Machine-learning estimates, not calculations

## Fm-3m CoSi2(110) on Fm-3m ZrB12(110)
surrogate r2SCAN+rVV10 results
work of separation: 3.94 J/m²

## I4/mcm Zr2Ni(101) on I4/mmm In(101)
surrogate r2SCAN+rVV10 results
work of separation: 2.7 J/m²

## Au (100) grown on Ni3S2 (10-11)
surrogate r2SCAN+rVV10 results
work of separation: 1.62 J/m²

## PtGe2 (010) grown on TaB2 (10-11)
surrogate r2SCAN+rVV10 results
work of separation: 1.93 J/m²

## R-3m Sb(0001) on F-43m CdSe(111)A
surrogate r2SCAN+rVV10 results
remark: this method failed a lab check: work of separation
work of separation: 0.38 J/m²

## Pb(111) on VC(001) (rock salt structure)
surrogate r2SCAN+rVV10 results
remark: this method has passed no lab check, and failed one on pairs that react
work of separation: 0.94 J/m²

## P63/mmc Tl(10-11) on Pm-3m YbHg(110)
surrogate r2SCAN+rVV10 results
work of separation: 1.35 J/m²

## ThRh3 (100) grown on TaSb2 (20-1)
surrogate r2SCAN+rVV10 results
work of separation: 3.45 J/m²